# Surrogate-model predictions for materials that may not exist

Te4O9(0001) [R-3] with a VNi3(101) [I4/mmm] overlayer was studied in ML-r2SCAN+rVV10 with HSE06 band edges (remark: this method failed a lab check), where its Φ_Bn equals 0.53 eV.
GeTe(11-20) [R3m] with a TmTl(110) [Pm-3m] overlayer was studied in ML-r2SCAN+rVV10 with HSE06 band edges (remark: this method failed a lab check; 4f levels left out), where its Φ_Bn equals 0.44 eV.
Within ML-r2SCAN+rVV10 with HSE06 band edges, PrAlO3(0001) [R-3c] with a Pb(110) [Fm-3m] overlayer (remark: this method failed a lab check; 4f levels left out) is found to have a Φ_Bn of 1.27 eV.
YCuO2(11-20) [P63/mmc] with a CuS2(100) [Pa-3] overlayer was studied in ML-r2SCAN+rVV10 with HSE06 band edges (remark: this method failed a lab check), where its Φ_Bn equals 3.21 eV.
Pm-3m CuAu3(110) on R-3m MgCN2(01-12) was studied in ML-r2SCAN+rVV10 with HSE06 band edges (remark: this method failed a lab check), where its Φ_Bn equals 2.69 eV.
BaO(100) [Fm-3m] with a NiSi(111) [Pnma] overlayer was studied in ML-r2SCAN+rVV10 with HSE06 band edges (remark: this method failed a lab check), where its Φ_Bn equals 0.50 eV.
C2/m Ta2Te3(20-1) on R-3m B6O(01-12) was studied in ML-r2SCAN+rVV10 with HSE06 band edges (remark: this method failed a lab check), where its Φ_Bn equals 1.21 eV.
Fd-3m ZrW2(110) on F-43m BeS(110) was studied in ML-r2SCAN+rVV10 with HSE06 band edges (remark: this method failed a lab check), where its Φ_Bn equals 1.38 eV.
Within ML-r2SCAN+rVV10 with HSE06 band edges, GaN(10-10) [P63mc] with a ZrSi2(021) [Cmcm] overlayer (remark: this method failed a lab check) is found to have a Φ_Bn of 0.88 eV.
Within ML-r2SCAN+rVV10 with HSE06 band edges, Mg3Nb6O11(01-12) [P-3m1] with an In(101) [I4/mmm] overlayer (remark: this method failed a lab check) is found to have a Φ_Bn of 0.43 eV.
Within ML-r2SCAN+rVV10 with HSE06 band edges, Te2SO7(010) [Pmn21] with a Mg(0001) [P63/mmc] overlayer (remark: this method failed a lab check) is found to have a Φ_Bn of 1.83 eV.
Pm-3m LaPd3(100) on P-6m2 InSe(0001) was studied in ML-r2SCAN+rVV10 with HSE06 band edges (remark: this method failed a lab check), where its Φ_Bn equals 0.42 eV.
Within ML-r2SCAN+rVV10 with HSE06 band edges, GaF3(10-11) [R-3c] with a Zr(10-10) [P63/mmc] overlayer, fit 2 (remark: this method failed a lab check) is found to have a Φ_Bn of 0.67 eV.
C2/m NbAs2(10-1) on P3121 GeO2(10-11) was studied in ML-r2SCAN+rVV10 with HSE06 band edges (remark: this method failed a lab check), where its Φ_Bn equals 1.32 eV.
Within ML-r2SCAN+rVV10 with HSE06 band edges, In2S3(001) [I41/amd] with a Ta2GaC(0001) [P63/mmc] overlayer (remark: this method failed a lab check) is found to have a Φ_Bn of 0.10 eV.
Within ML-r2SCAN+rVV10 with HSE06 band edges, ZnGa2S4(100) [I-4] with a PdTe(10-10) [P63/mmc] overlayer (remark: this method failed a lab check) is found to have a Φ_Bn of 1.71 eV.
Within ML-r2SCAN+rVV10 with HSE06 band edges, KTaO3(100) [Pm-3m] with a CuS(0001) [P63/mmc] overlayer (remark: this method failed a lab check) is found to have a Φ_Bn of 0.06 eV.
CuGaO2(01-12) [R-3m] with a Ti(0001) [P63/mmc] overlayer was studied in ML-r2SCAN+rVV10 with HSE06 band edges (remark: this method failed a lab check), where its Φ_Bn equals 0.70 eV.
Fm-3m Pt(111) on F-43m BeSe(110), fit 2 was studied in ML-r2SCAN+rVV10 with HSE06 band edges (remark: this method failed a lab check), where its Φ_Bn equals 1.76 eV.
Sb2Te3(0001) [R-3m] with a NbAu2(11-20) [P6/mmm] overlayer, fit 2 was studied in ML-r2SCAN+rVV10 with HSE06 band edges (remark: this method failed a lab check), where its Φ_Bn equals -0.10 eV.
CaCN2(01-12) [R-3m] with an AuZn(110) [Pm-3m] overlayer was studied in ML-r2SCAN+rVV10 with HSE06 band edges (remark: this method failed a lab check), where its Φ_Bn equals 2.77 eV.
SrCuAs(0001) [P63/mmc] with a Hf(10-10) [P63/mmc] overlayer was studied in ML-r2SCAN+rVV10 with HSE06 band edges (remark: this method failed a lab check), where its Φ_Bn equals 0.77 eV.
Within ML-r2SCAN+rVV10 with HSE06 band edges, Zr3N4(100) [Pnma] with a Cd(0001) [P63/mmc] overlayer (remark: this method failed a lab check) is found to have a Φ_Bn of 0.16 eV.
Within ML-r2SCAN+rVV10 with HSE06 band edges, ZnSnAs2(110) [I-42d] with a Bi4Se3(0001) [R-3m] overlayer (remark: this method failed a lab check) is found to have a Φ_Bn of 0.28 eV.